Predictions of a model fitted to DFT for real and hypothetical materials (not first-principles results):

ML-r²SCAN on a learned potential's paths run on Na2CrReO6 (space group P21/c), O migration by the vacancy mechanism, charge: -2, path: the easiest finished: migration barrier = 1.29 eV
ML-r2SCAN meta-GGA run on a-Al–Y–Si–Ti–O (28.8 at.% Al, 5.1 at.% Y, 3.1 at.% Si, 1.9 at.% Ti and 61 at.% O) (remark: a learned potential made the glass) finished: formation energy = -3.20 eV/atom
an ML model of a dielectric-dependent hybrid with spin–orbit coupling run on SrxCa1−xSnO3 (x = 0.5)/CaxPb1−xSnO3 (x = 0.5) heterojunction, coherently strained to (001)-oriented LaScO3 (remark: this method failed a lab check) finished: electron barrier from the first layer into the second = 0.22 eV
ML-r²SCAN+U run on CaNi2(AsO4)2 (space group P-1) finished: mean electron mass = 0.48 electron masses
ML-r²SCAN with HSE06 band edges run on Ni5CdO6 (space group C2/m), O vacancy (remark: further charges may be stable) finished: transition level above valence band (+1/0) = 1.75 eV
ML-r²SCAN with HSE06 band edges run on film of NbCrN on 6H-SiC (0001) (remark: this method failed a lab check) finished: electron barrier = 1.04 eV
ML-r2SCAN meta-GGA run on Y6IrO12 (space group R-3) finished: mean linear thermal expansion at 300 K = 7.8 ppm/K
ML-r2SCAN meta-GGA run on La5Y4Ge (space group P-1) finished: plasma frequency = 1.70 eV
ML-r²SCAN with HSE06 band edges run on ZnGa2O4 (space group Imma), N_O defect, at the defect's most favorable μ limit (remark: further charges may be stable) finished: formation energy with Fermi level in mid gap = 2.45 eV
ML-HSE06 on a learned potential's paths run on Th2MnCrPd2S9 (space group P3m1), Mn_i migration, ion charge: 1, path: the easiest finished: migration barrier = 1.03 eV
ML-r2SCAN meta-GGA run on Ba6Al6As5N5 (space group P42nm) finished: shear modulus = 35.2 GPa
ML-r2SCAN meta-GGA run on (111) Sc5Cr6 surface (space group Cmmm) finished: surface energy = 1.46 J/m²